Machine-learning estimates, not calculations

We ran ML-predicted r²SCAN+rVV10 on P63/mmc MnBi(10-10) on P63/mmc MoSe2(0001) (remark: this method failed a lab check: work of separation) and found that its ideal work of separation (W_sep) is 0.29 J/m². We ran ML-predicted r²SCAN+rVV10 on the C54-structured TiSi2(001)/Al3Sc(111) interface (remark: this method has passed no lab check, and failed one on pairs that react) and found that its separation work is 2.87 J/m². When Cmcm TiSi2(021) on I4/mmm Pt2Si(101) is calculated with ML-predicted r²SCAN+rVV10, the ideal work of separation (W_sep) is 2.68 J/m². When body-centered cubic W(110) covered by VB2(10-11) is calculated with ML-predicted r²SCAN+rVV10, the ideal work of separation (W_sep) is 4.7 J/m². When GdAlO3(001) covered by La2SiO5(100) is calculated with ML-predicted r²SCAN+rVV10, the ideal work of separation (W_sep) is 1.35 J/m². When MoC(10-10) covered by CoPt(001) is calculated with ML-predicted r²SCAN+rVV10, the ideal work of separation (W_sep) is 5 J/m². When Ba3MgNb2O9(10-12) covered by TaN(10-10) (P-6m2) is calculated with ML-predicted r²SCAN+rVV10 (remark: this method failed a lab check: work of separation), the ideal work of separation (W_sep) is 1.26 J/m². We ran ML-predicted r²SCAN+rVV10 on the B-terminated ZrB2(0001)/Os(0001) interface (remark: this method has passed no lab check, and failed one on pairs that react) and found that its separation work is 5.43 J/m².